Surrogate-model predictions

compound & functional & remark & result \\
\hline
orthorhombic TcP$_3$(100)/monoclinic zinc metasilicate (100) & surrogate r2SCAN+rVV10 & - & ideal work of separation (W$_{sep}$) 0.9 J/m2 \\
pyrite-type copper disulfide (110)/fcc gold(110) & surrogate r2SCAN+rVV10 & - & ideal work of separation (W$_{sep}$) 1.3 J/m2 \\
tetragonal dititanium nitride (110)/tetragonal ditantalum silicide (101) & surrogate r2SCAN+rVV10 & - & ideal work of separation (W$_{sep}$) 4.3 J/m2 \\
R-3c LaCuO3(11-20) on Pm-3m HfRu(110) & surrogate r2SCAN+rVV10 & - & ideal work of separation (W$_{sep}$) 4.8 J/m2 \\
cubic tantalum carbide (100)/scheelite calcium tungstate (001) & surrogate r2SCAN+rVV10 & this method failed a lab check: work of separation & ideal work of separation (W$_{sep}$) 1.3 J/m2 \\
Pm-3m NdCd(100) on Fm-3m LiH(100) & surrogate r2SCAN+rVV10 & this method failed a lab check: work of separation & ideal work of separation (W$_{sep}$) 0.9 J/m2 \\
cerium(001) in contact with pseudobrookite-type tantalum(V) nitride (110) & surrogate r2SCAN+rVV10 & this method failed its lab check & separation work 2.5 J/m2 \\
Cmcm Nb2B3(010) on P-3m1 Pd3P2S8(0001) & surrogate r2SCAN+rVV10 & this method failed a lab check: work of separation & ideal work of separation (W$_{sep}$) 2.3 J/m2 \\
Pm-3m Cu3Au(110) on Fm-3m LaMg3(111) & surrogate r2SCAN+rVV10 & - & ideal work of separation (W$_{sep}$) 2.9 J/m2 \\
AlB2-type ThNi$_2$(0001)/cubic rubidium oxide (111) & surrogate r2SCAN+rVV10 & this method failed a lab check: work of separation & ideal work of separation (W$_{sep}$) 0.7 J/m2 \\
monoclinic barium bismuthate (111)/cubic ScNiBi(110) & surrogate r2SCAN+rVV10 & - & ideal work of separation (W$_{sep}$) 3 J/m2 \\
trigonal Ni$_2$In$_3$(01$\bar{1}$1)/tetragonal barium ditelluride (112) & surrogate r2SCAN+rVV10 & this method failed a lab check: work of separation & ideal work of separation (W$_{sep}$) 0.9 J/m2 \\
yttrium(0001) in contact with MnP-type palladium monosilicide (011) & surrogate r2SCAN+rVV10 & this method has passed no lab check, and failed one on pairs that react & separation work 3.4 J/m2 \\
P63/m Nb3Se4(10-10) on R-3m CdCl2(0001) & surrogate r2SCAN+rVV10 & this method failed a lab check: work of separation & ideal work of separation (W$_{sep}$) 0.5 J/m2 \\
Cmcm TiSi2(021) on Cmcm YGe3(001) & surrogate r2SCAN+rVV10 & - & ideal work of separation (W$_{sep}$) 1.9 J/m2 \\
tetragonal tantalum tetratelluride (100)/tetragonal InGaP$_2$(100) [zincblende (110)] & surrogate r2SCAN+rVV10 & this method failed a lab check: work of separation & ideal work of separation (W$_{sep}$) 0.5 J/m2 \\
sodium(110) in contact with aluminium diboride-type yttrium diboride (10$\bar{1}$1) & surrogate r2SCAN+rVV10 & this method has passed no lab check, and failed one on pairs that react & separation work 1 J/m2 \\
cubic dititanium carbide (111)/hexagonal niobium gallium carbide (0001) & surrogate r2SCAN+rVV10 & - & ideal work of separation (W$_{sep}$) 5.7 J/m2 \\
hexagonal La$_{10}$Si$_8$O$_3$(10$\bar{1}$0)/hexagonal tungsten disulfide (0001) & surrogate r2SCAN+rVV10 & this method failed a lab check: work of separation & ideal work of separation (W$_{sep}$) 0.9 J/m2 \\
Fd-3m LuIr2(110) on I4/m Nb5Te4(100) & surrogate r2SCAN+rVV10 & - & ideal work of separation (W$_{sep}$) 1.7 J/m2 \\
P6222 NbSi2(10-11) on Cmcm ScSi(001) & surrogate r2SCAN+rVV10 & - & ideal work of separation (W$_{sep}$) 2.3 J/m2 \\
Pm-3m LaPd3(111) on I4/mmm Ba4As2O(001) & surrogate r2SCAN+rVV10 & this method failed a lab check: work of separation & ideal work of separation (W$_{sep}$) 1.3 J/m2 \\
β-WP$_2$(010)/trigonal silica(10$\bar{1}$0) & surrogate r2SCAN+rVV10 & this method failed a lab check: work of separation & ideal work of separation (W$_{sep}$) 1.7 J/m2 \\
monoclinic Ti$_8$Se$_3$(001)/cubic iridium(110) & surrogate r2SCAN+rVV10 & - & ideal work of separation (W$_{sep}$) 5.1 J/m2 \\